Q: What does ML-r²SCAN with HSE06's shift give for non-crystalline 88.3La2O3–5.8Al2O3–5.8HfO2 (mol%) (remark: a learned potential made the glass; this method failed a lab check)?
A: The estimated Tauc optical gap is 4.96 eV.

Q: What does ML-r²SCAN with HSE06's shift give for non-crystalline 50SiO2–27SrO–23MgO (mol%) (remark: a learned potential made the glass; this method failed a lab check)?
A: The estimated Tauc optical gap is 5.99 eV.

Task: estimate the ML-r²SCAN with HSE06's shift result for non-crystalline Ge28S40Te19Se13 (remark: a learned potential made the glass; this method failed a lab check).
Answer: estimated Tauc optical gap 1.35 eV

Task: estimate the ML-r²SCAN with HSE06's shift result for non-crystalline 28.2Al2O3–24.4ZrO2–24.4HfO2–23.1SiO2 (mol%) (remark: a learned potential made the glass; this method failed a lab check).
Answer: estimated Tauc optical gap 5.62 eV

Q: What does ML-r²SCAN with HSE06's shift give for amorphous Ni71Zr16B7Ga6 oxide (remark: a learned potential made the glass; this method failed a lab check)?
A: The estimated Tauc optical gap is 4.33 eV.

Task: estimate the ML-r²SCAN with HSE06's shift result for non-crystalline Hf0.89Al0.11O0.993N0.635 (remark: a learned potential made the glass; this method failed a lab check).
Answer: estimated Tauc optical gap 3.51 eV

Q: What does ML-r²SCAN with HSE06's shift give for non-crystalline Si0.65B0.27La0.08O0.912N0.608 (remark: a learned potential made the glass; this method failed a lab check)?
A: The estimated Tauc optical gap is 5.14 eV.

Q: What does ML-r²SCAN with HSE06's shift give for non-crystalline Zr41In17Se24Te18 (remark: a learned potential made the glass; this method failed a lab check)?
A: The estimated Tauc optical gap is 1.77 eV.

Task: estimate the ML-r²SCAN with HSE06's shift result for amorphous Hf46Zr45Ti9 oxide (remark: a learned potential made the glass; this method failed a lab check).
Answer: estimated Tauc optical gap 4.53 eV

Task: estimate the ML-r²SCAN with HSE06's shift result for non-crystalline 54.9BaO–30.9SiO2–14.3B2O3 (mol%) (remark: a learned potential made the glass; this method failed a lab check).
Answer: estimated Tauc optical gap 5.76 eV

Q: What does ML-r²SCAN with HSE06's shift give for non-crystalline Ga23Si15Te62 (remark: a learned potential made the glass; this method failed a lab check)?
A: The estimated Tauc optical gap is 1.04 eV.

Q: What does ML-r²SCAN with HSE06's shift give for non-crystalline 51Ta2O5–49Bi2O3 (mol%) (remark: a learned potential made the glass; this method failed a lab check)?
A: The estimated Tauc optical gap is 3.98 eV.